Estimates, from a fitted model

ML-estimated Young's modulus [gigapascals]:
Ti0.5V0.5C: 481
B4 Ni2 Te1: 193
La0.2Gd0.8: 49.7
C1 Fe1 Hf3: 218
Ta0.01Ti0.99Mn2: 218
O11 Pb1 Sb4: 159
Li1.23Co4.77: 149
Ni7 S1: 202
Ti0.3V0.7C0.97: 477
Fe3.58Ge0.42N0.95: 192
Ni1 O4 Y1: 207
Hf2 Mo1 Nd2 O9: 188
La2Ge2S7: 57
Nd1 O6 Sn1 Ta1: 192
Na2Ga0.1Ge0.9Se3: 25.6
Ni0.7Ru0.3: 276
Cr1 F1 O1: 181
Al0.8Fe3.16Co3.16W0.88: 223
Ba0.42Ni4Sb7.07Sn4.93: 113
Eu5In4Pt2: 63
P63/mmc Fe0.6Ta0.4: 275
Fm-3m Ti0.15V0.85C: 470
Al4Pt9: 222
Mg2 Zr1: 89